Estimated by a model fitted to DFT

Cu₃Au (100) deposited on MgO₂H₂ (0001); ML-r²SCAN+rVV10 (remark: this method failed a lab check: work of separation); ideal work of separation (W_sep): 0.45 J/m²
Pb(001) on ZrO2(001) (tetragonal zirconia structure); ML-r²SCAN+rVV10 (remark: this method failed a lab check: a work of adhesion's change between two substrates); separation work: 0.46 J/m²
K₂UO₄ (001) deposited on Ba₃Nb₂O₈ (0001); ML-r²SCAN+rVV10; ideal work of separation (W_sep): 0.51 J/m²
PtSi (101) deposited on Mg (101̄0); ML-r²SCAN+rVV10; ideal work of separation (W_sep): 2.44 J/m²
LaNbO₄ (110) deposited on Ge (111); ML-r²SCAN+rVV10; ideal work of separation (W_sep): 0.83 J/m²
PdCu₃ (111) deposited on TaB₂ (0001); ML-r²SCAN+rVV10; ideal work of separation (W_sep): 4.28 J/m²
Ag (111) deposited on YCrO₃ (001); ML-r²SCAN+rVV10 (remark: this method failed a lab check: work of separation); ideal work of separation (W_sep): 1.04 J/m²
I41/amd TiO2(101) on I41/a BaMoO4(101); ML-r²SCAN+rVV10; ideal work of separation (W_sep): 0.91 J/m²
MnSb (101̄0) deposited on NbGe₂ (0001); ML-r²SCAN+rVV10; ideal work of separation (W_sep): 1.91 J/m²
SiC (110) [F4̄3m] deposited on KSmS₂ (101̄4); ML-r²SCAN+rVV10; ideal work of separation (W_sep): 1.15 J/m²
Mg₂NF (101) deposited on SrMg₂N₂ (0001); ML-r²SCAN+rVV10; ideal work of separation (W_sep): 0.92 J/m²
PdCu₃ (100) deposited on Hf₃Si₂ (100); ML-r²SCAN+rVV10; ideal work of separation (W_sep): 4.13 J/m²
Nb₅N₆ (101̄0) deposited on Mg (101̄0); ML-r²SCAN+rVV10; ideal work of separation (W_sep): 2.53 J/m²
TaO₂ (101) deposited on MgBe₂N₂ (0001); ML-r²SCAN+rVV10 (remark: this method failed a lab check: work of separation); ideal work of separation (W_sep): 1.31 J/m²
Er (0001) deposited on Li₂CeP₂ (0001); ML-r²SCAN+rVV10 (remark: this method failed a lab check: work of separation); ideal work of separation (W_sep): 1.64 J/m²
MgAg (100) deposited on tetragonal GeO₂ (100); ML-r²SCAN+rVV10 (remark: this method failed a lab check: work of separation); ideal work of separation (W_sep): 2.12 J/m²
Zr₃AlN (001) deposited on AlP (111)B; ML-r²SCAN+rVV10 (remark: this method failed a lab check: work of separation); ideal work of separation (W_sep): 2.4 J/m²
P42/mnm MgF2(110) on Fmmm Cs2P3(111); ML-r²SCAN+rVV10; ideal work of separation (W_sep): 0.44 J/m²
K₂Se₃ (110) deposited on trigonal Pr₂O₃ (0001); ML-r²SCAN+rVV10; ideal work of separation (W_sep): 0.74 J/m²
PtGe₂ (110) deposited on NaCl (100); ML-r²SCAN+rVV10 (remark: this method failed a lab check: work of separation); ideal work of separation (W_sep): 0.2 J/m²
Pmmn Ag3Sn(100) on Fm-3m ZrO2(111); ML-r²SCAN+rVV10 (remark: this method failed a lab check: work of separation); ideal work of separation (W_sep): 0.6 J/m²
InP (100) deposited on FeSe₂ (101); ML-r²SCAN+rVV10; ideal work of separation (W_sep): 1.11 J/m²
LiGa (110) deposited on HfSiO₄ (100); ML-r²SCAN+rVV10 (remark: this method failed a lab check: work of separation); ideal work of separation (W_sep): 1.12 J/m²
ZrSiSe (001) deposited on WN (101̄0); ML-r²SCAN+rVV10; ideal work of separation (W_sep): 0.47 J/m²